Na2Sn2Bi2Sb5As (space group Pmn21) was studied in ML-r2SCAN, where its lattice contribution to the thermal conductivity at 300 K (directional average, single isotope per element, r2SCAN + BTE) equals 0.66 W/m·K.
Ca2GeO4 (space group Pbam) (at 300 K) was studied in ML-r2SCAN, where its isotopically pure lattice thermal conductivity equals 8.5 W/m·K.
Within ML-r2SCAN, La2CuSnO6 (space group P21/m) (at 300 K) is found to have an isotopically pure lattice thermal conductivity of 3.18 W/m·K.
ScZn8In7TeP8Se7 (space group R3m) (at 300 K) was studied in ML-r2SCAN+rVV10, where its isotopically pure lattice thermal conductivity equals 8.5 W/m·K.